Surrogate-model predictions

tetragonal MnGa(001)/cubic Rb2SnCl6(100) junction / ML-estimated r²SCAN+rVV10 (remark: this method failed a lab check: work of separation) / work of separation: 0.57 J/m²